Surrogate-model predictions

ZrSi2(021) grown on AlB2-type YSi2(11-20) | ML-predicted r²SCAN+rVV10 | work of separation W_sep 1.69 J/m²
Fm-3m NiSi2(111) on Fd-3m C(111) | ML-predicted r²SCAN+rVV10 (remark: this method failed a lab check: work of separation) | work of separation W_sep 4.03 J/m²
I41/amd Mo2N(101) on Pm-3m Ni3Ge(111) | ML-predicted r²SCAN+rVV10 | work of separation W_sep 4.35 J/m²
P63/mmc V2AlC(0001) on R-3m Sb2Te3(0001) | ML-predicted r²SCAN+rVV10 (remark: this method failed a lab check: work of separation) | work of separation W_sep 2.1 J/m²
Pm-3m TbMg(110) on I4/mcm CoSn2(100) | ML-predicted r²SCAN+rVV10 | work of separation W_sep 1.96 J/m²
Pd4Se(100) grown on YPt2(100) | ML-predicted r²SCAN+rVV10 | work of separation W_sep 4.13 J/m²
NiS(02-21) grown on YPt3(110) | ML-predicted r²SCAN+rVV10 | work of separation W_sep 2.65 J/m²
Ba3P4(010) grown on LiC(101) | ML-predicted r²SCAN+rVV10 | work of separation W_sep 0.58 J/m²
LaGa2(10-12) grown on AuSn(10-10) | ML-predicted r²SCAN+rVV10 | work of separation W_sep 2.02 J/m²
NbGa3(101) grown on CuAlS2(101) | ML-predicted r²SCAN+rVV10 (remark: this method failed a lab check: work of separation) | work of separation W_sep 1.52 J/m²
FeAl3Si2(001) grown on SrHBr(001) | ML-predicted r²SCAN+rVV10 (remark: this method failed a lab check: work of separation) | work of separation W_sep 0.32 J/m²
Fm-3m AcH2(111) on P3121 GeO2(10-10) | ML-predicted r²SCAN+rVV10 (remark: this method failed a lab check: work of separation) | work of separation W_sep 3.58 J/m²
TiAl(001) grown on ThRh3(111) | ML-predicted r²SCAN+rVV10 | work of separation W_sep 4.53 J/m²
I-4 Zr3Te(110) on R3m NiS(02-21) | ML-predicted r²SCAN+rVV10 | work of separation W_sep 4.49 J/m²
P63/mmc La(0001) on P63/mmc Co(0001) | ML-predicted r²SCAN+rVV10 | work of separation W_sep 3.29 J/m²
V3Sb(110) grown on YAg(100) | ML-predicted r²SCAN+rVV10 | work of separation W_sep 3.26 J/m²